Surrogate-model predictions for known or invented materials.

[ML-DFT-r2SCAN] Ge3GaIn2 in Pmmm, (103) surface: surface energy = 0.60 J/m2
[ML-DFT-r2SCAN] Fe6 Ge1 Ru1 in C2/m, No. 12: estimated Eg = 0.00 eV
[ML-r2SCAN+U] Sr2RhO4 in I4/mmm: G = 69 GPa
[ML-r2SCAN and r2SCAN+rVV10] InSnAsS in P3m1: optical dielectric constant = 9.6